Approximate values: calculated results with some random noise added.

Within approximate hybrid DFT (HSE06), the transition level ε(0/-2) measured down from the CBM for La on Hf's site next to La on Zr's site in HfZrO4 (Pc, an ordered alloy) comes to about 4.79 eV.
In the approximate hybrid DFT (HSE06) description of a Cl–Nb defect pair (ClO–NbZr) in baddeleyite (ZrO2), the transition level ε(+2/+1) measured down from the CBM is about 1.93 eV.
Density functional theory with approximate hybrid DFT (HSE06) puts the transition level ε(+2/-2) measured down from the CBM for a C–Ti defect pair (CO–TiHf) in ferroelectric orthorhombic HfO2 at 2.51 eV.
The transition level ε(+1/-1) measured down from the CBM for a F–Mg defect pair (FO–MgTi) in rutile TiO2 (remark: sensitive to the host's soft mode; the host may rearrange around F_O–Mg_Ti(+1)), according to approximate hybrid DFT (HSE06), is 3.32 eV.
Modelling a La–N defect pair (LaZr–NO) in HfZrO4 (Pc, ordered alloy phase) with approximate hybrid DFT (HSE06), one finds that the transition level ε(+2/+1) measured down from the CBM is 3.76 eV.
Question: For a Mn–vacancy defect pair (MnGa–VGa) in GaN, what is the donor ionization energy (+1/0) in approximate hybrid DFT (HSE06)? Answer: 2.1 eV.
The transition level ε(+2/0) measured down from the CBM for a B–B defect pair (BBe–BBe) in α-BeO, according to approximate hybrid DFT (HSE06), is about 3.03 eV.
Question: For a Zn–Cu defect pair (Zn_Si–Cu_i) in Si, what is the transition level ε(0/-1) measured down from the CBM in approximate hybrid DFT (HSE06)? Answer: about 0.28 eV.
In the approximate hybrid DFT (HSE06) description of C on S's site next to a vacancy of W in 2H-WS2 (P63/mmc), the transition level ε(0/-1) measured down from the CBM is about 0.80 eV.
